Learned estimates of DFT results for possibly hypothetical materials (not calculations).

[ML-r2SCAN] MgGe2F6 (Pmn21): effective mass of electrons = 1.20 m0